A fitted model's guesses for possibly hypothetical materials (not calculations):

Calculations on Si (100) on a CsN3 (112) substrate with ML-r²SCAN+rVV10 with HSE06 band edges yield a valence band discontinuity ΔE_v (positive if higher in Si) of 3.03 eV.